Estimates, from a fitted model

# ML-estimated volume per atom V₀ [Å³]
Cu2C5P14H14 14.17
Cu₄AgS₃ 16.36
Ba5Nb5O17 14.47
CuP₄Na₄O₁₀ 13.16
TbH6I4O6F (C2/m) 16.80
NaCe₂Fe₅O₁₂ (Pbam) 11.61
FeSnRh 16.97
SrGaBO3F2 11.53